Machine-learning estimates, not calculations

Formula & Symmetry & System & Theory & Migration barrier [eV] \\
\hline
SiC & F-43m & N migration by the vacancy mechanism, 3C, on Si's site, paired with a vacancy of Si, charge +2 & ML-estimated DFT-HSE06 & 7.27 \\